Properties predicted by machine learning for possibly hypothetical materials:

[ML-r²SCAN+rVV10] Ba3InP3 (space group Pnma): splitting of the top two valence bands = 0.001 eV